Values estimated by a neural network for materials that may not exist (not simulated directly)

SnBa3Te4 (space group No. 136) / ML-DFT-HSE06 / static dielectric constant 33.3
a-(SiO2)0.859(Al2O3)0.06(TiO2)0.054(B2O3)0.027 / ML-DFT-r2SCAN (remark: a learned potential made the glass) / static dielectric constant 4.26
Al4Zr3C6 (space group No. 166) / ML-DFT-r2SCAN / bulk modulus 199 GPa
Ca3GaB3O9 (space group No. 166) / ML-DFT-r2SCAN / hole mass 4.1 m_e